formula	space group	method	direct absorption edge (α = 1 μm⁻¹) [eV]
rhombohedral Ra2EuB6O12	R-3	ML-r²SCAN shifted to the HSE06 gap	3.01